ordered Cs2Rb4BiSb0.5As0.5 (No. 1) by ML-r2SCAN + SOC => energy separation of the spin-split valence bands 3.62 meV
MoWHfO8 (No. 156) by ML-r2SCAN + SOC => energy separation of the spin-split valence bands 0.12 meV
NaLa4AuSe8 (Cmmm) by ML-r2SCAN + SOC => energy separation of the spin-split valence bands 0.00 meV
RuAs2 (ruthenium diarsenide) (No. 58) by ML-r2SCAN + SOC => energy separation of the spin-split valence bands 0.00 meV
CsNa3(NO3)4 (R32) by ML-r2SCAN + SOC => energy separation of the spin-split valence bands 0.31 meV
Cs2LiIrCl6 (P-3m1) by ML-r2SCAN + SOC => energy separation of the spin-split valence bands 0.00 meV
Rb2NaBr5 (I4mm) by ML-r2SCAN + SOC => energy separation of the spin-split valence bands 2.07 meV
C2O4IF5 (No. 8) by ML-r2SCAN + SOC => energy separation of the spin-split valence bands 2.66 meV